Estimated by a model fitted to DFT

estimated r2SCAN+rVV10 run on K2NiF4-type Ba2ZrS4 (001)/cubic Rb2TeCl6 (100) interface finished: ideal work of separation (W_sep) = 0.3 J m⁻²